# A fitted model's guesses

When Sm0.9Ti0.1O1.55/4H-SiC is calculated with ML-r2SCAN with hybrid band edges (remark: a learned potential made the glass; this method failed a lab check; 4f levels left out), the electron barrier height is -0.1 eV.